ML estimates for real and hypothetical materials.

ML-r²SCAN run on GaZn2Pd4Y (space group R-3m) finished: resistivity times mean free path = 11.4 ×10⁻¹⁶ Ω m²
ML-r²SCAN run on Nb3Sc2Ge4 (space group Pnma) finished: lowest plasma frequency = 1.69 eV
ML-r2SCAN+rVV10 shifted to the HSE06 gap run on Ta3SCl4Br3 (space group P3m1) finished: refractive index at 589 nm (across c) = 2.33
ML-r²SCAN run on Y5Mg10Zn3In2 (space group Immm) finished: lowest plasmon = 11.9 eV